formula, space group, theory, vib. free energy (298 K) [meV atom⁻¹]
CeMn2O5, "Pbam, no. 55", ML-r2SCAN+U, 43